Machine-learning estimates, not calculations

Formula & Space group & System & Theory & Result \\
\hline
polar orthorhombic HfO2 & Pca2_1 & pair made of Y substituting for Hf and an O interstitial (Y(Hf)–O(i)) & estimated HSE06 & binding energy (positive if they attract) (Y_Hf(0) + O_i(+2) → Y_Hf–O_i(+2)) 0.67 eV \\
3C-SiC & - & pair made of B substituting for C and Bi substituting for C (B(C)–Bi(C)) & ML-estimated HSE06 & binding energy (positive if they attract) (B_C(0) + Bi_C(+2) → B_C–Bi_C(+2)) 1.04 eV \\
θ-Al2O3 & - & pair made of P substituting for Al and vanadium at an interstitial site & ML-estimated HSE06 & binding energy (positive if they attract) (P_Al(0) + vanadium_i(0) → P_Al–vanadium_i(0)) 2.02 eV \\